Ba2Y3AlNi2 (Cm, No. 8) | ML-r2SCAN | wavelength of the dip in R(λ) 496 nm
NiP/GaN (0001) | ML-r2SCAN with HSE06 band edges (remark: this method failed a lab check) | Schottky barrier to the valence band 2.26 eV